# Learned estimates of DFT results for materials that may not exist

an ML model of the study of a defect (r²SCAN, against HSE06's band edges) run on Ba3Br12Sb4Sr9 (C2), Na(i) defect (remark: further charges may be stable) finished: defect's formation energy in mid-gap, under the growth that favours it = 0.00 eV
ML-r²SCAN with HSE06 band edges run on NdYO3 (Pnma), Y vacancy, in the growth that favours it most (remark: further charges may be stable) finished: formation energy with Fermi level in mid gap = -0.14 eV
ML-r²SCAN with HSE06 band edges run on LiCa2ReN4 (P21/m), interstitial Re, in the growth that favours it most (remark: further charges may be stable) finished: formation energy with Fermi level in mid gap = 4.95 eV
ML-r²SCAN with HSE06 band edges run on CsMnSe3Y (P4_2/m), Sb(Mn) defect, growth conditions giving the lowest defect formation energy (remark: further charges may be stable) finished: formation energy with Fermi level in mid gap = 1.15 eV
ML-r²SCAN+rVV10 with HSE06 band edges run on Ag2Se3TeY2 (C2), Co(Ag) defect, growth conditions giving the lowest defect formation energy (remark: further charges may be stable) finished: formation energy with Fermi level in mid gap = 0.72 eV
ML-r²SCAN+rVV10 with HSE06 band edges run on AgTeTl (Pnma), H(i) defect, growth conditions giving the lowest defect formation energy (remark: further charges may be stable) finished: formation energy with Fermi level in mid gap = 1.62 eV
an ML model of the study of a defect (r²SCAN, against HSE06's band edges) run on sinoite (N2OSi2), F(i) defect (remark: further charges may be stable) finished: defect's formation energy in mid-gap, under the growth that favours it = 2.00 eV
ML-r²SCAN with HSE06 band edges run on CaLiS3Y (P2_1/m), V(Ca) defect, growth conditions giving the lowest defect formation energy (remark: further charges may be stable) finished: formation energy with Fermi level in mid gap = 1.39 eV
ML-r²SCAN with HSE06 band edges run on BaCu2O3 (Cc), F(O) defect, growth conditions giving the lowest defect formation energy (remark: further charges may be stable) finished: formation energy with Fermi level in mid gap = 1.23 eV
ML-r²SCAN+rVV10 with HSE06 band edges run on As2SSe2 (C2/m), C(As) defect, growth conditions giving the lowest defect formation energy (remark: further charges may be stable) finished: formation energy with Fermi level in mid gap = 2.18 eV
ML-r²SCAN with HSE06 band edges run on Sr2CaBN3 (P4/mmm), La on Sr's site, in the growth that favours it most (remark: further charges may be stable) finished: formation energy with Fermi level in mid gap = -0.26 eV
ML-r²SCAN with HSE06 band edges run on Li4P2S6 (P-3m1), Se on S's site, in the growth that favours it most (remark: further charges may be stable) finished: formation energy with Fermi level in mid gap = 0.06 eV
ML-r²SCAN with HSE06 band edges run on TiHfO4 (P2/c), Ti on Hf's site, in the growth that favours it most (remark: further charges may be stable) finished: formation energy with Fermi level in mid gap = 0.91 eV
ML-r²SCAN with HSE06 band edges run on Ca4O5Sr (C2/m), La(Sr) defect, growth conditions giving the lowest defect formation energy (remark: further charges may be stable) finished: formation energy with Fermi level in mid gap = -1.38 eV
ML-r²SCAN+rVV10 with HSE06 band edges run on MoSSe (P-6m2), Co(Mo) defect, growth conditions giving the lowest defect formation energy (remark: further charges may be stable) finished: formation energy with Fermi level in mid gap = 2.41 eV
an ML model of the study of a defect (r²SCAN, against HSE06's band edges) run on alpha-BiNbO4, C(Bi) defect (remark: further charges may be stable) finished: defect's formation energy in mid-gap, under the growth that favours it = 2.32 eV
ML-r²SCAN with HSE06 band edges run on BeCd3S4 (I-42m), Mn(Be) defect, growth conditions giving the lowest defect formation energy (remark: further charges may be stable) finished: formation energy with Fermi level in mid gap = -0.20 eV
ML-r²SCAN+rVV10 with HSE06 band edges run on AsInTeZn (R3m), Eu(In) defect, growth conditions giving the lowest defect formation energy (remark: further charges may be stable) finished: formation energy with Fermi level in mid gap = 2.11 eV
ML-r²SCAN+rVV10 with HSE06 band edges run on S2Sm2Te (Immm), V(Te) defect, growth conditions giving the lowest defect formation energy (remark: further charges may be stable) finished: formation energy with Fermi level in mid gap = 1.32 eV
an ML model of the study of a defect (r²SCAN+rVV10, against HSE06's band edges) run on CdMg3Se4 (P-43m), Al(Mg) defect (remark: further charges may be stable) finished: defect's formation energy in mid-gap, under the growth that favours it = -0.46 eV
ML-r²SCAN with HSE06 band edges run on Ga10O16Zn (R3m), Ga(Zn) defect, growth conditions giving the lowest defect formation energy (remark: further charges may be stable) finished: formation energy with Fermi level in mid gap = -1.60 eV
ML-r²SCAN with HSE06 band edges run on Zn2OS (I-42d), Pr on Zn's site, in the growth that favours it most (remark: further charges may be stable) finished: formation energy with Fermi level in mid gap = 1.18 eV
ML-r²SCAN+rVV10 with HSE06 band edges run on AgKO2S3Sn2 (P-1), O(Sn) defect, growth conditions giving the lowest defect formation energy (remark: further charges may be stable) finished: formation energy with Fermi level in mid gap = 3.50 eV
ML-r²SCAN with HSE06 band edges run on CaMgO7P2 (P-1), La(Ca) defect, growth conditions giving the lowest defect formation energy (remark: further charges may be stable) finished: formation energy with Fermi level in mid gap = 0.17 eV